Surrogate-model predictions

formula & case & functional & binding energy (positive if they attract) (Hf_Be(-2) + Li_Be(-1) → Hf_Be–Li_Be(-3)) [eV] \\
\hline
wurtzite BeO & complex of Hf substituting for Be and substitutional Li on the Be sublattice & ML-HSE06 & -0.7 \\